CuYbAs₂ (P4/nmm, tetragonal), (102) slab | an ML model of the study of adsorption in HSE06+D4 (starting from r2SCAN's structures) | hydrogen adsorption energy E_ads at the HSE06-D4 level -0.3 eV
CuTaTi (P4/nmm, tetragonal), (001) slab | ML-BEEF-vdW, on RPBE's structures | ΔE_OH* (BEEF-vdW) -1.7 eV
Pd3S2 (R32), (10-11) surface | ML-RPBE | RPBE ΔE_ads(*C) 3.7 eV
AuYbAs (Pnma, orthorhombic), (111) slab | ML-RPBE | energy of adsorption of CH₃ (GGA-RPBE) 0.7 eV
Ga₃Ni₂Mg (Cmcm, orthorhombic), (100) slab | ML-RPBE | RPBE ΔE_ads(*Cl) -1.5 eV
Ca2YCu (P4mm), (001) surface | ML-RPBE | RPBE ΔE_ads(*O) -2.8 eV
Sc₄P₃Se (Cmmm, orthorhombic), (201) slab | ML-DFT-r2SCAN | ΔE_OOH* (r2SCAN) 2.7 eV
Pa₂SrO₆ (P3̄1m, trigonal), (101̄1) slab | ML-BEEF-vdW, on RPBE's structures | E_ads(O) from BEEF-vdW 2.3 eV
Sc2SiBi (Cmcm), (010) surface | ML-DFT-r2SCAN | ΔE_COOH* (r2SCAN) -0.7 eV
CuGeC (P-3m1), (0001) surface | ML-RPBE | RPBE ΔE_ads(*C) 4.1 eV
Sn₂Al₃RuLa₃ (P6̄2m, hexagonal), (112̄2) slab | ML-DFT-r2SCAN | ΔE_CO* (r2SCAN) -2.2 eV
Ba₂GeTe₄ (P2₁/m, monoclinic), (011) slab | ML-RPBE | RPBE ΔE_ads(*H) 1.0 eV
ZnCa₂SrSi₂Ge₂O₁₂ (P1̄, triclinic), (001) slab | an ML model of the study of adsorption in HSE06+D4 (starting from r2SCAN's structures) | hydrogen adsorption energy E_ads at the HSE06-D4 level 1.2 eV
ZrSn₂O₆ (P3̄m1, trigonal), (0001) slab | ML-DFT-r2SCAN | F adsorption energy (r2SCAN) 2.0 eV
BiMgBaSb (I4/mmm, tetragonal), (301) slab | ML-DFT-r2SCAN | N adsorption energy (r2SCAN) 0.8 eV
Fe₃IrIn (P4̄2₁m, tetragonal), (101) slab | an ML model of the study of adsorption in HSE06 (starting from r2SCAN's structures) | DFT-HSE06 adsorption energy of atomic hydrogen -0.7 eV
Al₃Pd₂Y (C2/m, monoclinic), (401̄) slab | an ML model of the study of adsorption in HSE06+D4 (starting from r2SCAN's structures) | chlorine adsorption energy E_ads at the HSE06-D4 level -2.3 eV
Ta₄SiC₂ (P6₃/mmc, hexagonal), (101̄0) slab | ML-RPBE | RPBE ΔE_ads(*O) -1.9 eV
Y₅SmGe₂ (Immm, orthorhombic), (103) slab | ML-RPBE | RPBE ΔE_ads(*H) -1.0 eV
Co₆LaSi₆ (C2/m, monoclinic), (100) slab | ML-DFT-r2SCAN | H adsorption energy (r2SCAN) -0.7 eV
Sc₂InSi₅Mo₅ (R3m, rhombohedral), (112̄0) slab | an ML model of the study of adsorption in HSE06 (starting from r2SCAN's structures) | DFT-HSE06 adsorption energy of atomic hydrogen -0.9 eV
NbPdP (Pnma), (210) surface | ML-RPBE | RPBE ΔE_ads(*C) 2.7 eV
MnLi₃NaN₃ (R3̄, rhombohedral), (0001) slab | ML-RPBE | RPBE ΔE_ads(*H) -0.4 eV
YSc2AsSe3 (P21/m), (001) surface | ML-DFT-r2SCAN | H adsorption energy (r2SCAN) 0.7 eV
Cu5PbIn (I4/mmm), (001) surface | ML-RPBE | energy of adsorption of OH (GGA-RPBE) 0.6 eV
FeSc₆As₂ (P6̄2m, hexagonal), (101̄0) slab | ML-DFT-r2SCAN | ΔE_OOH* (r2SCAN) 1.1 eV
AlNi₆Mn (P4/mmm, tetragonal), (001) slab | ML-DFT-r2SCAN | ΔE_H₂O* (r2SCAN) -0.5 eV
InNiScO (P4/nmm, tetragonal), (102) slab | ML-RPBE | RPBE ΔE_ads(*O) -0.8 eV
Rb5(CN2)3 (Im-3m), (111) surface | an ML model of the study of adsorption in HSE06+D4 (starting from r2SCAN's structures) | ΔE_ads(NH₃) at the HSE06-D4 level -1.2 eV
calcium tellurite (CaTeO₃) (Pnma, orthorhombic), (001) slab | ML-DFT-r2SCAN | ΔE_NH₃* (r2SCAN) -0.8 eV
Th₄Ge₃N₂ (C2/m, monoclinic), (201̄) slab | an ML model of the study of adsorption in HSE06+D4 (starting from r2SCAN's structures) | fluorine adsorption energy E_ads at the HSE06-D4 level -2.2 eV
WIr₃Ni₉Ga₃Hf₂ (R3̄m, rhombohedral), (101̄4) slab | ML-RPBE | RPBE ΔE_ads(*Cl) -1.8 eV